1. orthorhombic NbCsS3 [Immm]: ML-HSE06 estimated band gap 1.2 eV
2. rhombohedral CuSr6Na5Cl19 [R-3m]: ML-HSE06 estimated band gap 2.2 eV
3. orthorhombic NbK7P4 [Pmn21]: ML-HSE06 estimated band gap 2.0 eV
4. orthorhombic TlBa2CsO4 [Pnma]: ML-HSE06 estimated band gap 3.0 eV
5. tetragonal CaSr2PH7 [I41md]: ML-HSE06 estimated band gap 2.4 eV
6. C36H42O2 [P-1]: ML-HSE06 estimated band gap 3.2 eV
7. AlVSi7O18 [P1]: ML-DD-r2SCANH with spin-orbit coupling estimated band gap 7.6 eV
8. rhombohedral ZrYLa2As4 [R-3m]: ML-HSE06 estimated band gap 0.0 eV
9. triclinic C8H11ClCuN2O3S [P-1]: ML-HSE06 estimated band gap 3.3 eV
10. tetragonal AgK4Cl6 [P4/mnc]: ML-HSE06 estimated band gap 1.2 eV
11. monoclinic PtLi2Tl3O6 [C2/m]: ML-HSE06 estimated band gap 0.1 eV
12. monoclinic V19Ti12N30 [C2/m]: ML-HSE06 estimated band gap 0.0 eV
13. triclinic C4H12BKO12Sr [P1]: ML-HSE06 estimated band gap 6.3 eV
14. Ag3InF6 [R-3c]: ML-GW (G0W0@r2SCAN) estimated band gap 3.8 eV
15. triclinic Au7Rh7Sn5Mg17 [P-1]: ML-HSE06 estimated band gap 0.0 eV
16. rhombohedral WCdMg2O6 [R3]: ML-HSE06 estimated band gap 4.5 eV
17. tetragonal Mo2TaTh7TbO20 [I4/mmm]: ML-GW (G0W0@HSE06) (remark: 4f levels left out) estimated band gap 1.6 eV
18. C20H16N4O4 [P-1]: ML-HSE06 estimated band gap 3.3 eV
19. triclinic Cs3HSe2O8 [P-1]: ML-HSE06 estimated band gap 5.9 eV
20. tetragonal Au5Ba2Ge2 [P4/mmm]: ML-HSE06 estimated band gap 0.0 eV
21. Rb3La3HfS8 [R-3m]: ML-HSE06 estimated band gap 3.1 eV
22. Ba2La2Co4O11 [P2/m]: ML-HSE06 estimated band gap 0.0 eV
23. K2Hg3F8 [C2/m]: ML-HSE06 estimated band gap 3.8 eV
24. tetragonal MgAg2SiS4 [I-4]: ML-HSE06 estimated band gap 3.1 eV